Estimated by a model fitted to DFT

| Crystal | Theory | Remark | Interfacial work of separation [J/m²] |
|---|---|---|---|
| Zn(0001)/anatase-structured TiO₂(101) interface | surrogate r²SCAN+rVV10 | this method failed a lab check: a work of adhesion's change between two substrates | 0.57 |
| P63/mmc Nb2GaC(0001) on Fm-3m TaN(100) | surrogate r²SCAN+rVV10 | - | 3.62 |
| cubic TbHg(111)/cubic Co(110) | surrogate r²SCAN+rVV10 | - | 3.37 |
| cubic YZn(100)/trigonal MgI₂(01-11) | surrogate r²SCAN+rVV10 | this method failed a lab check: work of separation | 0.92 |